Si6IrTe2 [P-62m], neutral Te vacancy, Te-rich; ML-r2SCAN; E$_{f}$: 1.71 eV
InAlO$_{2}$ [R$\bar{3}$m], neutral vacant In site (VIn), In-rich chemical potentials; ML-r²SCAN+rVV10; E$_{f}$: 0.67 eV
Ag2Ga2S3TeO16 [P2], neutral O vacancy, O-rich; ML-r2SCAN; E$_{f}$: 2.35 eV
BeGa2SiN4 [P3m1], neutral Be vacancy, Be-rich; ML-r2SCAN; E$_{f}$: 5.64 eV
Al$_{12}$Na [I4/mmm], neutral vacant Al site (VAl), Al-rich chemical potentials; ML-r2SCAN; E$_{f}$: 0.55 eV
Sn$_{3}$Ba [Pm$\bar{3}$m], neutral vacant Sn site (VSn), Sn-rich chemical potentials; ML-r2SCAN; E$_{f}$: 0.55 eV
TiAl5Ni12B18 [R-3m], neutral Ni vacancy, Ni-rich; ML-r2SCAN; E$_{f}$: 1.28 eV
CuZn2GaS4 [I-42m], neutral Cu vacancy, Cu-rich; ML-r2SCAN; E$_{f}$: 0.91 eV
Cu$_{5}$S$_{4}$ [P3m1], neutral vacant S site (VS), S-rich chemical potentials; ML-r2SCAN; E$_{f}$: 1.28 eV
AlZr6N8 [Fm-3m], neutral N vacancy, N-rich; ML-r2SCAN; E$_{f}$: 3.37 eV
InSc$_{3}$S$_{6}$ [C2/c], neutral vacant S site (VS), S-rich chemical potentials; ML-r2SCAN; E$_{f}$: 2.73 eV
GaTi$_{8}$C$_{4}$ [C2/m], neutral vacant Ga site (VGa), Ga-rich chemical potentials; ML-LDA; E$_{f}$: 3.41 eV
NiCuNa$_{4}$As$_{2}$ [C2/m], neutral vacant Ni site (VNi), Ni-rich chemical potentials; ML-r²SCAN+rVV10; E$_{f}$: 0.53 eV
TaScFeO$_{5}$ [P4/nmm], neutral vacant Ta site (VTa), Ta-rich chemical potentials; ML-r²SCAN+U; E$_{f}$: 8.14 eV
MnCoSi [Pnma], neutral Co vacancy, Co-rich; ML-r2SCAN; E$_{f}$: 1.74 eV
BCaO3 [Pnma], neutral O vacancy, O-rich; ML-r2SCAN; E$_{f}$: 0.20 eV